However they are worded, all statements below give machine-learned estimates of the named method's results, not calculations or measurements. Some random noise has been added.

Applied to Cd on Si's site next to Sc on Ge's site in zinc-blende SiGe (F-43m, an ordered alloy), ML-estimated HSE06 gives the binding energy for neutral pair from neutral constituents (isolated defects minus complex) as about 1.53 eV.
Estimated binding energy (positive if they attract) (between neutral defects) for Cr on Si's site next to interstitial N in diamond cubic Si (Fd-3m) (ML-estimated HSE06): about 2.2 eV.
The ML-estimated HSE06 functional places the E<sub>bind</sub> (isolated defects minus complex) for neutral pair from neutral constituents for a palladium–cobalt defect pair (Pd<sub>Ge</sub>–Co<sub>i</sub>) in zinc-blende Si<sub>0.5</sub>Ge<sub>0.5</sub> (an ordered alloy) at 1.5 eV.
The ML-estimated HSE06 number for the binding energy for neutral defects (energy cost of separating the pair) of the Pt-Ag pair (PtGe–AgSi) in zincblende SiGe (an ordered alloy) is 0.5 eV.
Entry for interstitial Co next to interstitial Co in zinc-blende SiGe (F-43m, an ordered alloy): ML-estimated HSE06 binding energy (positive if they attract) (between neutral defects) = 0.9 eV.
The cumulative binding energy obtained with ML-estimated HSE06 for a complex of one vacancy and three Sn and one Zn on adjoining lattice sites in Si (elemental silicon) (remark: all defects neutral) is 4.81 eV.
We consider a Sn–P defect pair (Sn_Si–P_Ge) in zinc-blende SiGe (compositionally ordered alloy), for which the ML-estimated HSE06 binding energy (positive if they attract) (between neutral defects) is 0.50 eV.
The incremental binding energy (separate cluster and interstitial minus the combined complex, all neutral) that ML-estimated HSE06 assigns to the Be3V complex in Ge after capturing an extra Ti atom between lattice sites is about 2.24 eV.
We report the ML-estimated HSE06 capture energy (drop in energy on adding one neutral interstitial to the neutral cluster) for the Mo interstitial attached to a dopant-vacancy complex of composition As2V in Ge (germanium) as 2.7 eV.
As for a defect pair of phosphorus at a substitutional site and aluminum at a substitutional site (PGe–AlGe) in Ge, the association energy (neutral pair from neutral constituents, positive = bound) with ML-estimated HSE06 comes out at 1.5 eV.
System: the dopant-decorated vacancy N3V in diamond cubic silicon (Fd-3m, cubic) with O at an interstitial site attached (remark: all defects neutral); functional: ML-estimated HSE06; stepwise interstitial binding energy: 1.19 eV.
In this work, the binding energy of the complex for neutral defects (energy cost of separating the pair) for Nb on Si's site next to Pd on Si's site in diamond cubic Si (Fd-3m) at the ML-estimated HSE06 level is 2.0 eV.
The entry for the defect in Si-I made by adding an extra Ag atom between lattice sites to the Ga3V cluster records the ML-estimated HSE06 incremental binding energy (separate cluster and interstitial minus the combined complex, all neutral) as 3.18 eV.
Q: What is the ML-estimated HSE06 binding energy Eb for neutral pair from neutral constituents (energy cost of separating the pair) for C_{i}-Mn_{Ge} in zinc-blende Si0.5Ge0.5 (modeled as an ordered alloy)? A: 2.2 eV.
